Machine-learning estimates, not calculations

3C-SiC, interstitial Cu atom next to the Ni_i defect / ML-predicted HSE06 / binding energy (positive if they attract) (Cu_i(+1) + Ni_i(0) → Cu_i–Ni_i(+1)) 0.42 eV
polar orthorhombic HfO2 in Pca21, first-neighbour pair formed by W substituting for Hf and substitutional Na on the Hf site / ML-HSE06 / energy gain upon Na_Hf(-3) + W_Hf(+2) → Na_Hf–W_Hf(-1) 1.48 eV